Cmcm LaRh(001) on P63/m Si3N4(10-10), fit 2 by ML-r2SCAN+rVV10 with HSE06 band edges (remark: this method failed a lab check) -> electron barrier 3.6 eV
NdZn (111)/Ba5Nb4O15 (0001) by ML-r2SCAN+rVV10 with HSE06 band edges (remark: this method failed a lab check; 4f levels left out) -> electron barrier 0.4 eV